Task: estimate the ML-r2SCAN result for Ru3Sn [Pm-3m].
Answer: electron-phonon resistivity at 300 K 28.9 μΩ·cm

Task: estimate the ML-r2SCAN result for IrGa on AlGaAs2(110).
Answer: interface energy per unit area 0.71 J/m2

Task: estimate the ML-HSE06 result for WLi₂Br₄Cl₂ [C2/m].
Answer: predicted energy band gap 1.31 eV

Task: estimate the ML-r²SCAN+rVV10 with HSE06 band edges result for N on Te's site in CsZnNpTe3 [Cmcm] (remark: further charges may be stable).
Answer: (0/1-) charge transition level above the VBM 0.18 eV

Q: What does ML-r2SCAN give for PbRuBi2O6 [R3]?
A: The predicted energy band gap is 0.35 eV.

Q: What does ML-r²SCAN+rVV10 give for a-B–Mg–Ca–O (32.3 at.% B, 5.5 at.% Mg, 4.2 at.% Ca and 58.1 at.% O) (remark: a learned potential made the glass)?
A: The mass per unit volume is 2.30 g cm⁻³.

Task: estimate the ML-r²SCAN with HSE06 band edges result for the Br self-interstitial in dicesium cadmium tetrabromide [I4₁/a] (remark: further charges may be stable).
Answer: (1+/0) charge transition level above the VBM 1.38 eV

Task: estimate the ML-r²SCAN with HSE06 band edges result for Fe on Zn's site in BaZnF4 [Cmc21] (remark: further charges may be stable).
Answer: (0/1-) charge transition level above the VBM 6.47 eV

Task: estimate the ML-r2SCAN result for amorphous SiO2/HfO2 with an oxide layer of 75% W and 25% Sn (remark: a learned potential made the glass; this method failed a lab check; the HfO2 is largely crystalline).
Answer: shift in threshold voltage -0.245 V

Task: estimate the ML-r2SCAN result for ZrAs deposited on AlGaN₂(101̄0).
Answer: interface energy per unit area 0.71 J/m2

Q: What does ML-HSE06 with spin–orbit coupling give for In0.375Al0.625P/GaP on Ge(110) (remark: this method failed a lab check)?
A: The conduction-band offset (second layer minus the first layer) is 0.04 eV.

Task: estimate the ML-r²SCAN+rVV10 result for SrCa3Pa2Au2S10 [P-1].
Answer: predicted energy band gap 1.46 eV

Q: What does ML-r2SCAN give for a pair of Te_Ni and Ni_Te antisite defects in Ni₂₀TaZr₃Te₂S₆ [Cmmm] (charge: 0)?
A: The formation energy of a close antisite pair is 2.89 eV.

Q: What does ML-r²SCAN+U give for the copper chromium oxide Cu₂₃CrO₂₄ [P1̄]?
A: The bulk modulus K is 139 GPa.

Task: estimate the ML-PBE0 result for the lutetium iridium oxide LuIrO₃ [P6₃cm].
Answer: static k value 12.4

Task: estimate the ML-r2SCAN result for an amorphous SiO₂/HfO₂ gate stack with 50% Ge–50% Mo oxide dipole layer (remark: a learned potential made the glass; this method failed a lab check; the HfO2 is largely crystalline).
Answer: shift in threshold voltage -0.189 V